Estimates, from a fitted model

ML-estimated band gap [eV]
CoHo2SrO5 2.4
ZnKH3 5.0
InBa2PO6 4.0
Li0.8Rb0.2CaAlF6 12.0
CuSbPbS1.29Se1.71 1.0
Ce0.97Tb0.03DyS3 1.3
Gd2Mg3CF8 4.7
CsCa0.96Tm0.04Br3 6.5
NbDySr2O6 3.8
ZrNa2TeO6 3.6
Ge0.9V0.1S2 2.4
Ni0.5Mn0.5O 3.3
Mo0.1W0.9Se2 [P-6m2] 1.6
Cd2Bi3Sb3O14 3.0
Zn3K2S4O12 5.5
CsTbCd0.9Zn0.1Te3 1.8
BiFe2SmS6 0.61
Ir6In28.8Al3.2S21 1.5
PbTe0.5S0.5 0.34
β-TiNaPO5 3.4
Nd3AlCoSe7 1.3
BeGd2CaO5 5.7
CaFe0.9Ir0.1Si2O6 3.0
AlErO3 [Pnma] 7.8
TbGa3S6 2.7
AgGa3P2Se2 1.7
Sr0.2Ba3.8LiGa5Se12 2.6
Si0.1B0.9 1.9
Ca0.15Sr1.85MnGe2O7 3.5
IrFeO4 0.67
KAg2PSe4 2.2
Fe2Si0.99Ge0.01O5 2.6